Values estimated by a neural network for possibly hypothetical materials (not simulated directly).

Paired Ag-on-Ge and Ge-on-Ag antisites in Ag2GeTe3 in Imm2, #44 (charge: 0) was studied in ML-r²SCAN+rVV10, where its energy to exchange two nearby atoms equals 0.93 eV. Within ML-r²SCAN, BeGe6O8 in Fm-3m, #225 is found to have a predicted band gap of 2.53 eV. BaZnF4(110) on BiOBr(001) was studied in ML-r²SCAN+rVV10 with HSE06 band edges, where its valence offset (film less substrate) equals -0.54 eV. Within ML-r²SCAN, amorphous Ge14Si32Te54 (remark: a learned potential made the glass) is found to have a static dielectric constant of 13.6.